Machine-learning estimates, not calculations

compound & symmetry & system & functional & E$_{b}$ ($\mathrm{Li_{Ga}}$ (q = -2) + $\mathrm{Ga_{i}}$ (q = +3) ⇌ ($\mathrm{Li_{Ga}}$–$\mathrm{Ga_{i}}$) (q = +1), positive means attraction) [eV] \\
\hline
wurtzite GaN & P63mc & Li on Ga's site next to interstitial Ga & surrogate HSE06 & 5.58 \\